To the reader: each result here is what a machine-learned model estimates the named functional would give, not a calculation or measurement. Some random noise has been added.

System: the defect in elemental silicon-I made by adding the Ni_i defect to a single B4V defect; functional: surrogate HSE06; trapping energy (energy released when the neutral cluster binds one more neutral interstitial): 1.64 eV.
Property: interstitial trapping energy (energy before capture minus energy after, neutral charge states throughout); system: the Ga4V cluster in Ge (germanium) after capturing a single Ru interstitial; surrogate HSE06 value: 2.9 eV.
For a Ga dopant on a Si site paired with a Br dopant on a Si site in zinc-blende Si₀.₅Ge₀.₅ (F-43m, chemically ordered alloy), the surrogate HSE06 pair binding energy (neutral defects, positive means attraction) is about 1.50 eV.
In this work, the complex binding energy (positive = bound) for neutral defects for the W_Ge-Ag_Ge associate in zinc blende SiGe (F-43m, No. 216, ordered alloy) at the surrogate HSE06 level is about 0.2 eV.
